Estimates for ideal, clean interfaces

We ran ML-r²SCAN+rVV10 on a film of cubic Fe(110) on ζ-Fe2N-type V2C(010) and found that its work of separation is 4.67 J/m².